Ca6Si6As4P11 (P1, no. 1), (010) surface plane, from the bulk band edges
functional: ML-HSE06 hybrid DFT
VBM depth below vacuum: 4.34 eV

La3InO6 (R-3, no. 148), (10-14) surface plane, from the bulk band edges
functional: ML-HSE06 hybrid DFT
VBM depth below vacuum: 5.50 eV

Nb2Ir2InBi (I-42d, no. 122), (301) surface plane, from the bulk band edges
functional: ML-r2SCAN meta-GGA
VBM depth below vacuum: 4.45 eV

LiLuTi2O6 (R3, no. 146), (0001) surface plane, from the bulk band edges
functional: ML-HSE06 hybrid DFT
VBM depth below vacuum: 6.99 eV

NaSiO(OH)3 (P2_13, no. 198), (210) surface plane, from the bulk band edges
functional: ML-HSE06 hybrid DFT
VBM depth below vacuum: 7.75 eV

Mn2SiSe4 (Pnma, no. 62), (001) surface plane, from the bulk band edges
functional: ML-r²SCAN+U
VBM depth below vacuum: 5.56 eV

Mg2AuInS4 (I-42m, no. 121), (001) surface plane, from the bulk band edges
functional: ML-r2SCAN meta-GGA
VBM depth below vacuum: 6.37 eV

Hf2O(AsO4)2 (C2/m, no. 12), (110) surface plane, from the bulk band edges
functional: ML-r2SCAN meta-GGA
VBM depth below vacuum: 8.08 eV